About these data: all values are estimated by a machine-learned model of the named method and are neither calculated nor measured. Some random noise has been added.

ML-HSE06 pair dissociation energy (energy needed to split the neutral pair into isolated neutral defects) for substitutional S on the Ge site next to a single F interstitial in Ge: about 1.86 eV.
If ML-HSE06 is used for interstitial Cu directly beside Nb at a site normally held by Si in SiGe, ordered as zinc blende (the real alloy is random), the resulting binding energy (energy released when two neutral defects form a neutral pair) is about 2.29 eV.
For a system consisting of Ni(111) on rutile-type IrO2(110) with 7.5 atoms/nm² of Si trapped beneath the film (remark: this method has passed no lab check, and failed one on pairs that react), the ML-r2SCAN+rVV10 separation energy per unit area (after relaxation, impurity kept on the side that minimizes the energy) is about 3.92 J/m².
For a system consisting of a single Li interstitial at the SiGe(001) face beneath a layer of amorphous Hf0.9Si0.1O1.45N0.36 (remark: an idealized interface; a learned potential made the glass), the ML-r2SCAN bulk-to-interface transfer energy (dopant energy at the best interface site minus that in the semiconductor) is -2.2 eV.
The short answer is that the ML-HSE06 pair dissociation energy (energy needed to split the neutral pair into isolated neutral defects) for As on the C sublattice and the Zr interstitial on neighbouring sites in SiC (P63mc) is 0.32 eV.
This section concerns an interstitial Li atom at the junction of Mo3Ge and Si(001) (remark: an idealized interface), whose energy of segregation (dopant at the optimal interface site minus dopant in the semiconductor) in ML-r2SCAN is about -0.7 eV.
